Approximate values from a learned model for known or invented materials (not first-principles results).

We ran ML-DFT-r2SCAN on Ca10CuPd4Pt in P-4m2 and found that its bulk modulus B is 40.2 GPa. When Be3Tc in #194 is calculated with ML-DFT-r2SCAN, the bulk modulus B is 173 GPa. We ran ML-DFT-r2SCAN on AlCoBaGe2 in #107 and found that its bulk modulus B is 61 GPa. We ran ML-DFT-r2SCAN on Co15Mn2Y2 in #166 and found that its bulk modulus B is 151 GPa. We ran ML-DFT-r2SCAN on Co3Cu in Pm-3n and found that its bulk modulus B is 193 GPa. We ran ML-DFT-r2SCAN on LaYGa2 in P4/mmm and found that its bulk modulus B is 62 GPa. We ran ML-DFT-r2SCAN on RbHf7N8 in P-3m1 and found that its bulk modulus B is 205 GPa. We ran ML-DFT-r2SCAN on MgCu2GeO4 in #15 and found that its bulk modulus B is 149 GPa.